Estimates, from a fitted model

Table. ML-estimated band gap [eV].
DyFeO1.5Se1.5 0.74
Sr0.04Ca3.96HfN4 2.2
SnSb4Te3.5O3.5 0.77
Sr0.25Ba0.75O (Fm-3m) 4.2
W0.94Nb0.06Se2 1.5
Rb2S3Zn2 (C2/c) 3.8
AgHfScSe4 1.1
BiO3Tl 1.9
MgSSi 2.0
CdBr1.2I0.8 4.0
Gd4TiS0.04Se3.96O4 (C2/m) 0.31
Tl2Sn3Te4 0.43
BiCr0.32Mn0.68O3 1.3
LaO2P2YZn2 1.7
Ga5Hg4LiS12 2.5
CK2S3 3.6